{"formula": "glassy Si0.5Ba0.25Al0.25O1.008N0.412", "xc": "ML-r²SCAN", "remark": "a learned potential made the glass", "static dielectric constant": 9}
{"formula": "AgGaSi2As4", "sg": "P2, No. 3", "xc": "ML-r²SCAN", "electronic permittivity by r2SCAN": 14}
{"formula": "Ge2SeS", "sg": "Pmc2_1, No. 26", "case": "N_Se defect", "xc": "ML-HSE06", "remark": "further charges may be stable", "transition level above valence band (+1/0) [eV]": 0.1}
{"formula": "Ga2Si4O11", "sg": "Pmm2, No. 25", "xc": "ML-DD-RSH-CAM with spin-orbit coupling", "estimated band gap [eV]": 8.4}
{"formula": "tetragonal Pt2Si(112)/rhombohedral BaSiF6(10-10) contact", "xc": "ML-r2SCAN+rVV10 with HSE06 band edges", "remark": "this method failed a lab check", "electron barrier [eV]": 4.7}
{"formula": "glassy (Lu2O3)0.471(ZrO2)0.529", "xc": "ML-r²SCAN", "remark": "a learned potential made the glass", "static dielectric constant": 18}
{"formula": "GaSb3O6", "sg": "Cc, No. 9", "xc": "ML-HSE06", "electronic permittivity": 4.2}
{"formula": "glassy (WO3)0.742(B2O3)0.258", "xc": "ML-r2SCAN with HSE06's shift", "remark": "a learned potential made the glass; this method failed a lab check", "estimated Tauc gap [eV]": 4.2}
{"formula": "C7H9NO6S", "sg": "R-3m, No. 166", "case": "(01-15)-oriented surface, from the bulk band edges", "xc": "ML-r²SCAN", "ionization potential [eV]": 6.5}
{"formula": "SrTiO3", "sg": "R3c, No. 161", "case": "single Ti ↔ Sr site swap, charge: 0", "xc": "ML-r²SCAN", "energy to exchange two nearby atoms [eV]": 5.0}
{"formula": "glassy (WO3)0.4(SnO2)0.347(ZnO)0.2(In2O3)0.053", "xc": "ML-r²SCAN", "remark": "a learned potential made the glass", "static dielectric constant": 13}
{"formula": "junction between SrZrO3 and BiYO3 (substrate: La0.5Y0.5ScO3(001))", "xc": "an ML model of a dielectric-dependent hybrid+SOC", "remark": "this method failed a lab check", "hole barrier from the first layer into the second [eV]": -1.6}
{"formula": "Fr2ZnSiTe4", "sg": "I-4, No. 82", "case": "at 300 K", "xc": "ML-r2SCAN+rVV10", "isotopically pure lattice thermal conductivity [W/(m K)]": 0.5}
{"formula": "glassy Ge16Sb53Te12Se19 (at.%)", "xc": "ML-HSE06", "remark": "a learned potential made the glass", "estimated gap without tail states [eV]": 1.3}
{"formula": "amorphous Nb17Fe53Te30", "xc": "ML-r2SCAN+rVV10", "remark": "a learned potential made the glass", "formation energy [eV/atom]": 0.0}
{"formula": "rhombohedral ZnSnO3(11-20) on top of cubic BP(110)", "xc": "ML-r2SCAN+rVV10", "remark": "this method failed a lab check", "work of separation [J/m²]": 2.9}
{"formula": "Hf5Bi3Si", "sg": "P4/mmm, No. 123", "case": "(0 0 1)-oriented surface", "xc": "ML-r²SCAN", "work function [eV]": 4.0}
{"formula": "SrBrF5", "sg": "P-1", "case": "(001) surface", "xc": "ML-r²SCAN", "ionization potential [eV]": 8.1}
{"formula": "γ-Ni", "case": "isolated Ga solute atom", "xc": "ML-r²SCAN", "heat of solution from its element [eV]": -1.0}
{"formula": "NaGa7SbAs7", "sg": "F-43m, No. 216", "case": "Fe_As defect, in the growth that favours it most", "xc": "ML-r2SCAN with HSE06 band edges", "remark": "further charges may be stable", "formation energy with Fermi level in mid gap [eV]": 1.6}
{"formula": "BaCa2O3", "sg": "P1, No. 1", "case": "neutral V_O defect, O-rich", "xc": "ML-r²SCAN", "defect formation energy [eV]": 6.5}
{"formula": "hexagonal TaB2(10-11) on top of cubic NiAl(110)", "xc": "ML-r2SCAN+rVV10", "remark": "this method failed a lab check", "work of separation [J/m²]": 2.9}
{"formula": "Cs10P2S8ICl3", "sg": "Cm, No. 8", "xc": "ML-HSEsol", "energy of formation [eV per atom]": -1.4}
{"formula": "Bi2CoCrO6", "sg": "R3, No. 146", "case": "single Cr ↔ Co site swap, charge: 0", "xc": "ML-r2SCAN+U", "energy to exchange two nearby atoms [eV]": 0.6}
{"formula": "NaInSe2", "sg": "R-3m, No. 166", "xc": "ML-GW (G0W0@r2SCAN)", "estimated band gap [eV]": 2.3}
{"formula": "Ba6Ag6Bi4Sb5P3", "sg": "P4/mmm, No. 123", "xc": "ML-r2SCAN+rVV10", "remark": "without LO-TO splitting", "top optical phonon [cm⁻¹]": 268}
{"formula": "AgMg3GaS5", "sg": "P1", "case": "interstitial H, in the growth that favours it most", "xc": "ML-r2SCAN with HSE06 band edges", "remark": "further charges may be stable", "formation energy with Fermi level in mid gap [eV]": 1.6}
{"formula": "tetragonal Y2BiO2(001)/hexagonal CdSe(10-10) contact", "xc": "ML-r2SCAN+rVV10 with HSE06 band edges", "remark": "this method failed a lab check", "electron barrier [eV]": -0.3}
{"formula": "Ge5Ti3O16", "sg": "Cmmm, No. 65", "case": "(1 0 0)-oriented surface", "xc": "ML-r²SCAN", "ionization potential [eV]": 7.9}
{"formula": "TlAgMg2Se4", "sg": "Pmn21", "case": "neutral Ag vacancy, Ag-rich", "xc": "ML-r2SCAN+rVV10", "defect formation energy [eV]": 1.3}
{"formula": "Pd2Al", "sg": "P-62m, No. 189", "case": "(10-10)-oriented surface", "xc": "ML-r²SCAN", "work function [eV]": 4.6}
{"formula": "Ba5Li2Sb2P2N2", "sg": "P-1, No. 2", "xc": "ML-r2SCAN+rVV10", "energy of formation [eV per atom]": -1.0}